At the ML-r²SCAN+D3 level, amorphous As54S36Se10 (remark: a learned potential made the glass) shows a formation energy of -0.01 eV/atom.